formula  space group  theory  remark  highest zone-center phonon [cm⁻¹]
Al2FeOTi4  No. 164  ML-DFT (r2SCAN)  without LO-TO splitting  468
Ge3Ni2Si3  No. 63  ML-DFT (r2SCAN)  without LO-TO splitting  406
FeSeF7  R3m  ML-r2SCAN+U  without LO-TO splitting  687
GaInO3  No. 12  ML-r2SCANh  without LO-TO splitting  721
Br4MnTl2  No. 139  ML-r2SCAN+U+rVV10  without LO-TO splitting  189
Ba3C2Cl8O7Si6  No. 1  ML-PBE0  without LO-TO splitting  1286
GaNa3O3  No. 14  ML-DFT (r2SCAN)  without LO-TO splitting  690
Co2GaSbV2  No. 122  ML-DFT (r2SCAN)  without LO-TO splitting  314